Rough figures, taken from calculations and perturbed at random.

Entry for LaYO3/PbZrO3 on BaSnO3(001): approximate dielectric-dependent hybrid + SOC band offset VBM(LaYO$_{3}$) − VBM(PbZrO$_{3}$) = -0.93 eV.
Estimated band offset VBM(Hg$_{0.3125}$Mg$_{0.6875}$S$_{0.5625}$Te$_{0.4375}$) − VBM(ZnTe) for the interface of Hg$_{0.3125}$Mg$_{0.6875}$S$_{0.5625}$Te$_{0.4375}$ with ZnTe on a (001) ZnTe substrate (approximate HSE06 + SOC): about -0.70 eV.
Approximate HSE06 + SOC band offset VBM(AlAs) − VBM(In$_{0.5625}$Ga$_{0.4375}$P) for AlAs/In0.5625Ga0.4375P on GaAs(110): -0.14 eV.
Within approximate HSE06 + SOC, the band offset VBM(In$_{0.4375}$Al$_{0.5625}$P) − VBM(In$_{0.25}$Ga$_{0.75}$As$_{0.4375}$P$_{0.5625}$) for the interface of InAlP (43.75% In) with In$_{0.25}$Ga$_{0.75}$As$_{0.4375}$P$_{0.5625}$ on a (001) GaAs substrate comes to -0.52 eV.
Evaluating the band offset VBM(In$_{0.25}$Ga$_{0.75}$As$_{0.375}$P$_{0.625}$) − VBM(GaAs) for the interface of In$_{0.25}$Ga$_{0.75}$As$_{0.375}$P$_{0.625}$ with GaAs on a (001) GaAs substrate with approximate HSE06 + SOC gives about -0.3 eV.
The approximate HSE06 + SOC functional places the band offset VBM(AlAs$_{0.8125}$Sb$_{0.1875}$) − VBM(Al$_{0.3125}$Ga$_{0.6875}$As$_{0.8125}$Sb$_{0.1875}$) for the interface of AlAsSb (18.75% Sb) with Al$_{0.3125}$Ga$_{0.6875}$As$_{0.8125}$Sb$_{0.1875}$ on a (001) InP substrate at -0.3 eV.
